Surrogate-model predictions

crystal, space group, case, method, remark, result
InGaZnO4, P2/m, "Ti_Zn-O_i complex, an ordered alloy", surrogate HSE06, shallow levels aren't counted, thermodynamic charge transition level (+2/0) from the valence band 1.75 eV
alpha-Al2O3, -, substitutional Fe on the Al site adjacent to one Sb atom in place of a host Al atom, ML-HSE06, shallow levels aren't counted, transition level above valence band (-2/-3) 7.22 eV
α-quartz SiO2, -, one As atom in place of a host Si atom next to interstitial Cu, surrogate HSE06, shallow levels aren't counted, "0/-2 level, VBM-referenced 6.82 eV"
hexagonal La2O3, P-3m1, nearest-neighbor pair of zinc at a lanthanum site and beryllium on the lanthanum site, ML-estimated HSE06, shallow levels aren't counted, location of ε(+2/+1) above the valence band edge 0.78 eV
diamond, -, O interstitial and the C_i defect on neighbouring sites, ML-HSE06, shallow levels aren't counted, ε(+1/0) − E_V 1.23 eV
HfO2, Pca21, substitutional Y on the Hf site and the W-on-Hf substitution side by side, ML-predicted HSE06, shallow levels aren't counted, (-5/-7) level measured from the valence band maximum 5.89 eV
bulk 2H-MoS2, -, one Cu atom in place of a host Mo atom adjacent to the K_i defect, surrogate HSE06, shallow levels aren't counted, thermodynamic charge transition level (-1/-2) from the valence band 0.85 eV
zinc-blende ZnSe, -, Al_Zn-C_Se complex, ML-predicted HSE06, shallow levels aren't counted, thermodynamic charge transition level (0/-1) from the valence band 0.58 eV
wurtzite AlN, -, Si in place of one Al atom paired with substitutional Sn on the Al sublattice, ML-HSE06, shallow levels aren't counted, location of ε(0/-2) above the valence band edge 5.42 eV
rutile GeO2, -, As on the Ge sublattice directly beside the Cu interstitial, surrogate HSE06, shallow levels aren't counted, (+2/0) level measured from the valence band maximum 2.9 eV
beta-Ga2O3, -, Cl substituting for O paired with one Ni atom in an interstitial position at nearest-neighbour distance, estimated HSE06, shallow levels aren't counted, transition level above valence band (+2/+1) 2.81 eV
HfZrO4, Pc, "B_Hf-W_Hf pair, an ordered alloy", surrogate HSE06, shallow levels aren't counted, transition level above valence band (-3/-4) 5.1 eV
Ge-I, -, Sb_Ge-Li_i pair, ML-predicted HSE06, shallow levels aren't counted, position of the +2/0 level above the VBM 0.64 eV
rhombohedral perovskite lanthanum aluminium oxide, -, interstitial vanadium complexed with a Sb dopant on a La site, surrogate HSE06, shallow levels aren't counted, transition level above valence band (+1/0) 4.08 eV
magnesium monoxide, Fm-3m, substitutional Ti on the Mg site complexed with interstitial vanadium, surrogate HSE06 hybrid DFT, shallow levels aren't counted, charge-state transition level (4+/3+) referenced to the VBM 2.18 eV
monoclinic ZrO2, P21/c, interstitial C next to interstitial K, surrogate HSE06, shallow levels aren't counted, transition level above valence band (+1/-1) 3.35 eV